Machine-learning estimates, not calculations

Formula & Method & Remark & Separation work [J m⁻²] \\
\hline
ZrIr$_3$ (100)/CuTe (001) & ML-estimated r2SCAN+rVV10 & - & 2.2 \\
SrS (100)/TaRuSb (110) & ML-estimated r2SCAN+rVV10 & - & 1 \\
XeF$_4$ (10-2)/YScO$_3$ (100) & ML-estimated r2SCAN+rVV10 & - & 2.1 \\
Ti$_3$Se$_4$ (10-10)/RbDyS$_2$ (0001) & ML-estimated r2SCAN+rVV10 & this method failed a lab check: work of separation & 0.7 \\